Estimates from a network trained on simulations for real and hypothetical materials (not calculations)

ML-r2SCAN+rVV10 gives Rb2(Pb6HO4Cl2)2(Pb6H2O4Cl2)·6H2O (P-1) a valence-band hole effective mass of 5.0 m₀. ML-r2SCAN on a learned potential's paths gives Sc migration by the vacancy mechanism in Sc (Im-3m) (path: the easiest) a barrier height for migration of 0.43 eV. ML-r2SCAN, quasi-harmonic to first order gives KNa3Fe4Ag8F24 (#160) a mean linear thermal expansion coefficient at 300 K from r2SCAN of 23.6 ×10⁻⁶ K⁻¹. ML-r2SCAN with hybrid band edges gives a-Ti0.9Ba0.1O1.9 in contact with 4H-SiC (remark: a learned potential made the glass; this method failed a lab check) an electron tunneling barrier of -0.35 eV. ML-r2SCAN+rVV10 gives Im-3m Ir3Ge7(110) on P63/mmc Ti2GaC(0001) (remark: this method failed a lab check) a work of separation W_sep of 4.09 J m-2. ML-r²SCAN gives neutral V_Te in La2SnTe (#15) (tellurium chemical potential at its upper limit) a ΔEf of 4.64 eV. ML-r²SCAN gives the palladium–calcium anti-site defect pair in Ca3Pd5 (#63) (charge: 0) a swap energy ΔE_swap for two nearby atoms of 2.23 eV. ML-r²SCAN predicts that NaLi7Hg4Se4S4 (P3m1) has a static relative permittivity of 13.3.